Surrogate-model predictions for real and hypothetical materials.

At the ML-r2SCAN+D3 level, amorphous Ge₁₇Si₁₁As₅₂Se₂₀ (remark: a learned potential made the glass) shows an estimated electronic band gap ignoring tail states of 1.39 eV.